Estimates for ideal, clean interfaces

When the I4/mcm Ta2B(101)/P6_3/mmc Tc(10-10) interface is calculated with ML-predicted r2SCAN+rVV10, the work of separation (WoS) is 5.15 J/m².
When I-4 Cu2ZnSnS4(100) on Pnma GeS(001) is calculated with ML-predicted r2SCAN+rVV10, the work of separation (WoS) is 0.58 J/m².